Estimates for ideal, clean interfaces

crystal & method & remark & result \\
\hline
TaRu(101) (P4/mmm) grown on Ni$_{3}$Si(100) (Pm$\bar{3}$m) & surrogate r2SCAN+rVV10 & - & work of separation (WoS) 5.17 J/m^2 \\
YZn(100) (Pm$\bar{3}$m) grown on Cu$_{2}$ZnSnS$_{4}$(001) (I$\bar{4}$) & surrogate r2SCAN+rVV10 & this method failed a lab check: work of separation & work of separation (WoS) 3.48 J/m^2 \\
Fm-3m PrH2(110) on Fm-3m ScAs(100) & surrogate r2SCAN+rVV10 & - & work of separation (WoS) 1.23 J/m^2 \\
WC(10$\bar{1}$0) (P$\bar{6}$m2) grown on Mo$_{2}$GaC(10$\bar{1}$2) (P6$_{3}$/mmc) & surrogate r2SCAN+rVV10 & - & work of separation (WoS) 3.95 J/m^2 \\
P6/mmm ScB2(0001) on P-3m1 Ac2O3(0001) & surrogate r2SCAN+rVV10 & this method failed a lab check: work of separation & work of separation (WoS) 2.07 J/m^2 \\
Im-3m K(100) on P63mc Ru7B3(0001) & surrogate r2SCAN+rVV10 & - & work of separation (WoS) 1.48 J/m^2 \\
Cr(100) (Im$\bar{3}$m) grown on AlAs(110) (F$\bar{4}$3m) & surrogate r2SCAN+rVV10 & this method failed a lab check: work of separation & work of separation (WoS) 2.03 J/m^2 \\
Zr$_{5}$Si$_{3}$(0001) (P6$_{3}$/mcm) grown on HoHg(111) (Pm$\bar{3}$m) & surrogate r2SCAN+rVV10 & - & work of separation (WoS) 2.76 J/m^2 \\
HgI$_{2}$(001) (P4$_{2}$/nmc) grown on Cu$_{2}$CdSnTe$_{4}$(001) (I$\bar{4}$2m) & surrogate r2SCAN+rVV10 & - & work of separation (WoS) 0.29 J/m^2 \\
Pd(111)–Re-ended rhenium diboride-type ReB$_{2}$(0001) interface & surrogate r2SCAN+rVV10 & this method has passed no lab check, and failed one on pairs that react & interfacial cleavage energy 4.95 J/m^2 \\
Nb$_{4}$N$_{5}$(100) (I4/m) grown on Co$_{2}$B(110) (I4/mcm) & surrogate r2SCAN+rVV10 & - & work of separation (WoS) 4.02 J/m^2 \\
InS(010) (Pnnm) grown on Sr$_{2}$NI(10$\bar{1}$4) (R$\bar{3}$m) & surrogate r2SCAN+rVV10 & - & work of separation (WoS) 0.94 J/m^2 \\